{"compound": "Ti5Al2C3(0001) (R-3m) on a Mg2Si(111) (Fm-3m) substrate", "method": "ML-r2SCAN+rVV10", "remark": "this method failed a lab check", "work of separation per unit area [J/m^2]": 2.17}
{"compound": "HoHg(111) (Pm-3m) on a LaGa2(10-11) (P6/mmm) substrate", "method": "ML-r2SCAN+rVV10", "remark": "this method failed a lab check", "work of separation per unit area [J/m^2]": 2.12}
{"compound": "CuCl(110) (F-43m) on a B6O(01-12) (R-3m) substrate", "method": "ML-r2SCAN+rVV10", "remark": "this method failed a lab check", "work of separation per unit area [J/m^2]": 1.76}
{"compound": "BN(0001) (P6_3/mmc) on a TiS2(0001) (P-3m1) substrate", "method": "ML-r2SCAN+rVV10", "remark": "this method failed a lab check", "work of separation per unit area [J/m^2]": 0.31}
{"compound": "ThSe(100) (Fm-3m) on a CdZnTe2(100) (P-4m2) [zincblende (110)] substrate", "method": "ML-r2SCAN+rVV10", "remark": "this method failed a lab check", "work of separation per unit area [J/m^2]": 0.82}
{"compound": "Ru2Si(001) (Pnma) on a NdSb(100) (Fm-3m) substrate", "method": "ML-r2SCAN+rVV10", "remark": "this method failed a lab check", "work of separation per unit area [J/m^2]": 2.21}
{"compound": "ScSe(100) (Fm-3m) on a FeF2(001) (P4_2/mnm) substrate", "method": "ML-r2SCAN+rVV10", "remark": "this method failed a lab check", "work of separation per unit area [J/m^2]": 1.40}
{"compound": "CuAl2(211) (I4/mcm) on an In2O3(100) (Ia-3) substrate", "method": "ML-r2SCAN+rVV10", "remark": "this method failed a lab check", "work of separation per unit area [J/m^2]": 2.55}